Rough figures, taken from calculations and perturbed at random

With approximate HSE06, we obtain for Ca on Hf's site next to Mg on Hf's site in monoclinic HfO2 (remark: Ca_Hf–Mg_Hf(-4) may not be converged) a stabilization energy of the pair in Ca_Hf(-2) + Mg_Hf(-2) → Ca_Hf–Mg_Hf(-4) of -0.64 eV.